Machine-learning estimates (not calculations):

Ac₂SbTe (R3̄m)
functional: ML-r²SCAN+rVV10
interband contribution to ε2 at 3 eV: 7.20

Nb2Cu6B (Fm-3m)
functional: ML-r2SCAN
interband contribution to ε2 at 3 eV: 13.8

yttrium monohydride (P4₂/mmc)
functional: ML-r2SCAN
interband contribution to ε2 at 3 eV: 7.01

K-Y-Mg compound KYMg₁₇ (R3m)
functional: ML-r2SCAN
interband contribution to ε2 at 3 eV: 4.98